Machine-learning estimates, not calculations

crystal & space group & system & method & remark & result \\
\hline
monoclinic HfO2 & P21/c & Mo substituting for Hf as a nearest neighbour of Si substituting for Hf & surrogate HSE06 & shallow levels aren't counted & 0/-1 thermodynamic level (from VBM) 4.51 eV \\
4H-SiC & P63mc & interstitial Cu atom paired with Sc on the Si sublattice at nearest-neighbour distance & surrogate HSE06 & shallow levels aren't counted & ε(+1/0) − E_V 0.19 eV \\